Surrogate-model predictions

We ran ML-estimated r2SCAN+rVV10 on F-43m GaP(110) on I4/mmm K2MgH4(001) and found that its work of separation is 0.47 J m⁻².

We ran ML-estimated r2SCAN+rVV10 on ZrRu(111) [Pm-3m] deposited on Zr5Si3(0001) [P63/mcm] and found that its work of separation is 5 J m⁻².